# Properties predicted by machine learning (not calculations)

crystal; space group; case; functional; result
ordered K0.5Rb0.5SiS2; C2/c; at T = 300 K; ML-r2SCAN+rVV10; isotopically pure lattice thermal conductivity 0.68 W/(m K)
BeCdI4; I4_1cd; temperature: 300; ML-r2SCAN; mean lattice thermal conductivity with one isotope of each element at 300 K by the Boltzmann equation in r2SCAN 0.296 W/(m K)
AlGaMg3Se6; P6_3/mmc; at T = 300 K; ML-r2SCAN; isotopically pure lattice thermal conductivity 2.93 W/(m K)
PbSnTe2; P4/mmm; at T = 300 K; ML-r2SCAN+rVV10; isotopically pure lattice thermal conductivity 1.50 W/(m K)
ordered LaMg2In0.5Ga0.5O5; P-1; temperature: 300; ML-r2SCAN; mean lattice thermal conductivity with one isotope of each element at 300 K by the Boltzmann equation in r2SCAN 3.11 W/(m K)
BiV3O6; P212121; at 300 K; ML-r2SCAN+U; isotopically pure lattice thermal conductivity 3.8 W/(m K)
CaMgS2; R-3m; at T = 300 K; ML-r2SCAN; isotopically pure lattice thermal conductivity 8.8 W/(m K)
ordered CaTe0.8Se0.2; Immm; at T = 300 K; ML-r2SCAN+rVV10; isotopically pure lattice thermal conductivity 7.1 W/(m K)
Zn2CdGeTe3Se; Cm; -; ML-r2SCAN; mean lattice thermal conductivity with one isotope of each element at 300 K by the Boltzmann equation in r2SCAN 3.9 W/(m K)
chalcopyrite BeP2Si; -; at T = 300 K; ML-r2SCAN; isotopically pure lattice thermal conductivity 134 W/(m K)
Ga3BiO6; R-3; at 300 K; ML-r2SCAN; isotopically pure lattice thermal conductivity 2.44 W/(m K)
Cd2HgSe3; Imm2; at T = 300 K; ML-r2SCAN; isotopically pure lattice thermal conductivity 1.14 W/(m K)
O5SeZn2; C2/c; -; ML-r2SCAN; mean lattice thermal conductivity with one isotope of each element at 300 K by the Boltzmann equation in r2SCAN 3.12 W/(m K)
C7H6ClNO4S; P-1; at 300 K; ML-r2SCAN; isotopically pure lattice thermal conductivity 1.39 W/(m K)
CrO16Zr7; P1; -; ML-r2SCAN; mean lattice thermal conductivity with one isotope of each element at 300 K by the Boltzmann equation in r2SCAN 6.0 W/(m K)
ordered Ga0.875Al0.125As; F-43m; -; ML-r2SCAN; mean lattice thermal conductivity with one isotope of each element at 300 K by the Boltzmann equation in r2SCAN 36 W/(m K)
AgCdAlS3; Cm; -; ML-r2SCAN; mean lattice thermal conductivity with one isotope of each element at 300 K by the Boltzmann equation in r2SCAN 1.69 W/(m K)
TaCoSiGe3; F-43m; -; ML-r2SCAN; mean lattice thermal conductivity with one isotope of each element at 300 K by the Boltzmann equation in r2SCAN 9.7 W/(m K)
LiMgZnAlS4; I-4; -; ML-r2SCAN+rVV10; mean lattice thermal conductivity with one isotope of each element at 300 K by the Boltzmann equation in r2SCAN 13.4 W/(m K)
Li2PbGeSe2S2; C2; -; ML-r2SCAN; mean lattice thermal conductivity with one isotope of each element at 300 K by the Boltzmann equation in r2SCAN 0.84 W/(m K)
Bi2CaF20Pd3; I4/mmm; at T = 300 K; ML-r2SCAN; isotopically pure lattice thermal conductivity 1.26 W/(m K)
Se8Sn3Te; R-3m; at T = 300 K; ML-r2SCAN+rVV10; isotopically pure lattice thermal conductivity 4.6 W/(m K)
Cu2ZnSnO4; P2/m; at 300 K; ML-r2SCAN+U; isotopically pure lattice thermal conductivity 11.4 W/(m K)
Na3VO4·6H2O; R3; at T = 300 K; ML-r2SCAN; isotopically pure lattice thermal conductivity 1.76 W/(m K)